These calculated values have been blurred a little, so none is exact.

In this work, the barrier height Φ$_{Bp}$ for CaAu5 on Ge(001) (remark: this method failed its lab check) at the approximate r²SCAN with HSE06 band edges level is 0.18 eV.
For a pair made of a substitutional oxygen impurity at the carbon site and interstitial hydrogen in 4H-SiC (P6$_{3}$mc), we find the approximate HSE06 pair binding energy (> 0 is attractive) for neutral defects to be 2.1 eV.
At the approximate PBE0 level, the pair binding energy (> 0 is attractive) for (N$_\text{O}$–Y$_\text{Ge}$) (q = +1) formed from N$_\text{O}$ (q = +1) + Y$_\text{Ge}$ (q = 0) for N on O's site next to Y on Ge's site in α-quartz GeO2 (P3121) (remark: N_O–Y_Ge can rearrange into a lower defect; the host may rearrange around N_O–Y_Ge(+1); Y_Ge can rearrange into a lower defect) is about 2.77 eV.
Note that the approximate HSE06 pair binding energy (> 0 is attractive) for E$_{F}$ at the CBM for a pair made of substitutional aluminum and substitutional indium in diamond cubic Si is -1.1 eV.
At the approximate r2SCAN level, the (+/0) thermodynamic transition level above the valence band edge for a pair made of a substitutional scandium impurity at the hafnium site and a substitutional tantalum impurity at the hafnium site in ferroelectric orthorhombic HfO$_{2}$ is about -0.1 eV.
In the approximate HSE06 description of Ga on Hf's site next to Mg on Hf's site in HfZrO4 (Pc, an ordered alloy) (remark: the host may rearrange around Ga_Hf–Mg_Hf(0); the host may rearrange around Ga_Hf–Mg_Hf(-1)), the (0/-) thermodynamic transition level below the conduction band edge is about 4.4 eV.
If you need the highest solute-jump saddle-point energy E$_{sp}$ for the rhenium–vacancy pair moving on the iridium sublattice in Ir (Fm$\bar{3}$m, fcc), approximate r2SCAN gives 3.26 eV.
With approximate PBE0, the (+/-) thermodynamic transition level above the valence band edge for a pair made of the silicon vacancy and interstitial hydrogen in sinoite (Si$_{2}$N$_{2}$O) (remark: the host may rearrange around v_Si–H_i(+1); the host may rearrange around v_Si–H_i(-1)) is about 2.28 eV.
Based on approximate HSE06, the pair binding energy (> 0 is attractive) for neutral defects for a pair made of a substitutional lanthanum impurity at the hafnium site and interstitial fluorine in monoclinic HfO$_{2}$ (P2$_{1}$/c) (remark: the host may rearrange around La_Hf–F_i(0); the host may rearrange around F_i(0); F_i can rearrange into a lower defect) is estimated at 2.6 eV.
The value we adopt for the approximate HSE06 highest solute-jump saddle-point energy E$_{sp}$ of the scandium–vacancy pair moving on the gallium sublattice in Ga1 Sb1 (F$\bar{4}$3m, zinc-blende, -3 charge state) is 0.47 eV.
With approximate HSE06, the interfacial segregation energy relative to bulk In$_{0.25}$Ga$_{0.75}$N for the Be-on-Ga or Be-on-In substitutional defect at the interface of In$_{0.25}$Ga$_{0.75}$N on (0001) GaN (sheet concentration of 2.85×10¹⁴ atoms/cm²) is about 0.1 eV.
In this work, the metastable (2+/+) thermodynamic transition level below the conduction band edge for a pair made of a substitutional nitrogen impurity at the oxygen site and a substitutional silicon impurity at the indium site in cubic In$_{2}$O$_{3}$ (remark: the host may rearrange around N_O–Si_In(+2)) at the approximate HSE06 level is 0.22 eV.
If approximate HSE06 is used for As on Si's site next to Te on Si's site in diamond cubic Si (Fd-3m), the resulting pair binding energy (> 0 is attractive) for neutral defects is 0.55 eV.
The CBM of MoTeS relative to MoSi$_{2}$N$_{4}$ obtained with approximate r²SCAN+rVV10 with HSE06 band edges for 1L-MoTeS/1L-MoSi$_{2}$N$_{4}$ is about -1.43 eV.
Using approximate r2SCAN, we find that the interfacial segregation energy relative to bulk Al$_{0.25}$Ga$_{0.75}$As for interstitial Cu at the Al$_{0.25}$Ga$_{0.75}$As/GaAs(001) interface (sheet concentration of 1.56×10¹⁴ atoms/cm²) is 0.0 eV.
